Estimates for ideal, clean interfaces

Q: What does estimated r²SCAN+rVV10 give for a film of iridium(111) (Fm-3m) on platinum monogermanide (001) (Pnma)?
A: The work of separation is 3.14 J/m².

Task: estimate the estimated r²SCAN+rVV10 result for a film of PdCu3(100) (Pm-3m) on yttrium platinum antimonide (110) (F-43m) (remark: this method failed a lab check: work of separation).
Answer: work of separation 2.57 J/m²